To the reader: each result here is what a machine-learned model estimates the named functional would give, not a calculation or measurement. Some random noise has been added.

If you need the binding energy of the complex (neutral pair from neutral constituents, positive = bound) for a nearest-neighbor S_{Si}–Re_{Si} pair in zinc-blende SiGe (an ordered alloy), ML-predicted HSE06 gives 1.7 eV.
Modelling Sn on Ge's site next to interstitial Ru in zinc-blende SiGe (F-43m, an ordered alloy) with ML-predicted HSE06, one finds that the binding energy (positive if they attract) (between neutral defects) is about 0.56 eV.
As for the interface between Al₃Sc(111) and HfC(001) containing 4.7e14 Zr atoms per square centimetre (remark: this method has passed no lab check, and failed one on pairs that react), the relaxed work of separation (impurity left on the energetically preferred surface) with ML-predicted r2SCAN+rVV10 comes out at 3.0 J/m2.
If ML-predicted r2SCAN is used for the Er/Si(111) heterointerface hosting P on a host lattice site (remark: an idealized interface), the resulting best-site segregation energy (interface minus semiconductor interior) is -0.8 eV.
With ML-predicted HSE06, the pair binding energy for the first-neighbour pair formed by the Fe adatom and La on the Mo sublattice in single-layer MoS₂ (remark: all defects neutral) is 2.2 eV.
The value we adopt for the ML-predicted r2SCAN impurity-modified work of separation of the TiAl(101)/YF₃(010) junction incorporating N at a dose of 5.4e14 cm^-2 (remark: not checked against measurements) is 0.8 J/m2.
Entry for a substitutional Sb atom at the interface of NiAl on Si(110) (remark: an idealized interface): ML-predicted r2SCAN interfacial segregation energy (energy at the preferred interface site, taking the semiconductor interior as zero) = about -1.3 eV.
If you need the E_bind for neutral pair from neutral constituents (energy released on pairing) for interstitial Mn neighboring substitutional S on the O site in Cu₂O (Pn3̄m), ML-predicted HSE06 gives 0.0 eV.
With exchange and correlation described by ML-predicted r2SCAN, the separation energy per unit area (after relaxation, impurity kept on the side that minimizes the energy) for Sb(0001) in contact with B-ended ZrB₂(0001) across an interface containing O impurities at 4.8e14 cm⁻² (remark: not checked against measurements) is about 0.4 J/m2.
As for a single Pt interstitial at the junction of RuO₂ and Si(110) (remark: an idealized interface), the interfacial segregation energy (energy at the preferred interface site, taking the semiconductor interior as zero) with ML-predicted r2SCAN comes out at -1.1 eV.
As for the Cr-Sc pair (Cr(i)–Sc(Si)) in zinc blende SiGe (F-43m, No. 216, chemically ordered alloy), the binding energy (positive if they attract) (between neutral defects) with ML-predicted HSE06 comes out at 1.58 eV.
System: Be substituting for Mo and an extra Na atom on the monolayer in adjacent positions in the single-layer MoS₂ lattice; functional: ML-predicted HSE06; neutral binding energy (referenced to the two isolated neutral defects, positive if pairing is favoured): 1.6 eV.
With the ML-predicted HSE06 functional, the binding energy (cost of moving the two defects far apart, all species neutral) for a complex of the Cr adatom and one Li atom adsorbed on the sheet at nearest-neighbour separation in single-layer MoS₂ works out to about 1.76 eV.
Here the solute segregation energy (energy with the dopant at its preferred interface site less that with it in the semiconductor) for an interface between Yb and Si(111) containing Sn occupying one Si site (remark: an idealized interface) is given by ML-predicted r2SCAN as -0.3 eV.
For a system consisting of the Na_i–Te_Sb center in gallium antimonide (GaSb), the ML-predicted HSE06 pairing energy (energy released on pairing) for neutral pair from neutral constituents is 0.3 eV.
With ML-predicted HSE06, the binding energy (> 0 is attractive) for neutral pair from neutral constituents for the Cu_Ge-Pd_Ge associate in zinc blende SiGe (an ordered alloy) is about 0.3 eV.
Next is one Cl atom in an interstitial position at the interface of Ge(001) with an overlayer of W (remark: an idealized interface), where ML-predicted r2SCAN puts the dopant segregation energy (best interface site relative to the semiconductor interior, negative if the interface is preferred) at -3.4 eV.
